Estimates from a network trained on simulations.

crystal, functional, remark, E_c − E_F at the interface [eV]
single-layer GaTe supported on Ni(111), ML-r2SCAN+rVV10 with HSE06 band edges, this method failed a lab check, 0.70
monolayer Sb2Te3 on CuZn(110), ML-r2SCAN+rVV10 with HSE06 band edges, this method failed a lab check, -0.29
monolayer PtS2 on Nb2CS2, ML-r2SCAN+rVV10 with HSE06 band edges, this method failed a lab check, 1.42
single-layer α-In2Se3 (octahedral In down) supported on graphite, ML-r2SCAN+rVV10 with HSE06 band edges, this method failed a lab check, -0.17
single-layer arsenene supported on NiSi2(111), ML-r2SCAN+rVV10 with HSE06 band edges, this method failed a lab check, 0.75
single-layer WSSe (Se side down) supported on Ni(110), ML-r2SCAN+rVV10 with HSE06 band edges, this method failed a lab check, 0.93
single-layer ZrNCl supported on PtTe, ML-r2SCAN+rVV10 with HSE06 band edges, this method failed a lab check, 0.29
single-layer MoSe2 supported on VS2, ML-r2SCAN+rVV10 with HSE06 band edges, this method failed a lab check, 1.51
single-layer h-BN supported on Ta2Se, ML-r2SCAN+rVV10 with HSE06 band edges, this method failed a lab check, 2.65
single-layer GeS supported on Sb(01-12), ML-r2SCAN+rVV10 with HSE06 band edges, this method failed a lab check, 1.14
single-layer Bi2Te3 supported on Au(111), ML-r2SCAN+rVV10 with HSE06 band edges, this method failed a lab check, -0.60
single-layer BiOI supported on Cd(10-10), ML-r2SCAN+rVV10 with HSE06 band edges, this method failed a lab check, -0.42
single-layer Sb2Te3 supported on ZrSiTe, ML-r2SCAN+rVV10 with HSE06 band edges, this method failed a lab check, 0.39
single-layer BiOBr supported on graphite, ML-r2SCAN+rVV10 with HSE06 band edges, this method failed a lab check, -0.17
single-layer Bi2Se3 supported on NiSi2(110), ML-r2SCAN+rVV10 with HSE06 band edges, this method failed a lab check, -0.69
single-layer PbI2 supported on Mo(100), ML-r2SCAN+rVV10 with HSE06 band edges, this method failed a lab check, 1.17